Machine-learning estimates, not calculations

estimated r2SCAN+rVV10 predicts that La(111)/PtSi(210) (MnP structure) (remark: this method has passed no lab check, and failed one on pairs that react) has a work of separation of 3.07 J/m².
estimated r2SCAN+rVV10 predicts that CdBr2(0001) (P63mc) on top of LuN(100) (Fm-3m) has a work of separation of 0.5 J/m².
estimated r2SCAN+rVV10 gives NbGa3(001) (I4/mmm) on top of PbTiO3(100) (Pm-3m) (remark: this method failed a lab check: work of separation) a work of separation of 2.3 J/m².
estimated r2SCAN+rVV10 gives Sm(0001) (P63/mmc) on top of TaSb2(20-1) (C2/m) a work of separation of 2.38 J/m².
estimated r2SCAN+rVV10 predicts that NbN(10-10) (P-6m2) on top of BaCu2O2(101) (I41/amd) (remark: this method failed a lab check: work of separation) has a work of separation of 0.87 J/m².
estimated r2SCAN+rVV10 predicts that ThN(111) (Fm-3m) on top of KO(110) (Cmce) (remark: this method failed a lab check: work of separation) has a work of separation of 2.59 J/m².
estimated r2SCAN+rVV10 predicts that R3c Ag3AsSe3(11-20) on I4/mmm BaO2(110) has a work of separation of 0.48 J/m².
estimated r2SCAN+rVV10 gives TiRe(100) (Pm-3m) on top of FeNi3(100) (Pm-3m) a work of separation of 5.11 J/m².
estimated r2SCAN+rVV10 predicts that P63/mmc NiSb(0001) on P63/mmc Cd(0001) has a work of separation of 2.17 J/m².
estimated r2SCAN+rVV10 gives Fe(100) (Im-3m) on top of Sb2Se3(100) (Pnma) (remark: this method failed a lab check: work of separation) a work of separation of 1.96 J/m².
estimated r2SCAN+rVV10 predicts that IrO2(101) (P42/mnm) on top of ZrNi3(0001) (P63/mmc) has a work of separation of 3.9 J/m².
estimated r2SCAN+rVV10 predicts that SrHg(110) (Pm-3m) on top of Tb2O2Te(103) (I4/mmm) (remark: this method failed a lab check: work of separation) has a work of separation of 1.06 J/m².
estimated r2SCAN+rVV10 gives TaTe4(100) (P4/mcc) on top of Cu2GeSe3(010) (Cc) (remark: this method failed a lab check: work of separation) a work of separation of 0.34 J/m².
estimated r2SCAN+rVV10 predicts that P63/mmc Co(0001) on C2/m CuAl(001) has a work of separation of 3.36 J/m².
estimated r2SCAN+rVV10 gives MgAg(110) (Pm-3m) on top of CaBr2(010) (Pnnm) (remark: this method failed a lab check: work of separation) a work of separation of 0.3 J/m².
estimated r2SCAN+rVV10 predicts that Pt2B(0001) (P63/mmc) on top of Co(100) (Fm-3m) has a work of separation of 4.13 J/m².
estimated r2SCAN+rVV10 gives P63/mmc NiSb(10-10) on P63mc ZnO(11-20) (remark: this method failed a lab check: work of separation) a work of separation of 0.67 J/m².
estimated r2SCAN+rVV10 predicts that Im-3m Cs(111) on P63/mmc BN(0001) (remark: this method failed a lab check: work of separation) has a work of separation of 0.23 J/m².
estimated r2SCAN+rVV10 gives Mo3Al2C(110) (P4132) on top of NdPt2(110) (Fd-3m) a work of separation of 3.46 J/m².
estimated r2SCAN+rVV10 predicts that Fm-3m Co2FeSi(100) on Cmcm Sr3Sn2O7(100) (remark: this method failed a lab check: work of separation) has a work of separation of 1.95 J/m².
estimated r2SCAN+rVV10 gives Cmcm ZrSi2(001) on Fdd2 Y3Ge5(010) a work of separation of 1.85 J/m².
estimated r2SCAN+rVV10 gives TaSi2(10-10) (P6422) on top of NbTe4(100) (P4/mcc) a work of separation of 1.54 J/m².
estimated r2SCAN+rVV10 gives Ta3Al2C(100) (P4132) on top of Mo5Ge3(100) (I4/mcm) a work of separation of 3.37 J/m².
estimated r2SCAN+rVV10 gives BiI3(0001) (R-3) on top of Bi2SiO5(100) (Cmc21) a work of separation of 0.26 J/m².